compound & space group & method & m_e* [m_0] \\
\hline
Ra2PH & No. 14 & ML-r2SCAN+rVV10 & 0.6 \\
LaY2Ag3F12 & No. 143 & ML-r²SCAN & 0.6 \\